Machine-learning estimates, not calculations

Crystal, Method, Remark, Work of separation [J/m²]
P6/mmm MgB2(0001) on Cmcm CsCuO(100), ML-estimated r2SCAN+rVV10, this method failed a lab check: work of separation, 0.85
SiC (110) [F-43m]/M'-GdTaO₄ (010), ML-estimated r2SCAN+rVV10, -, 1.46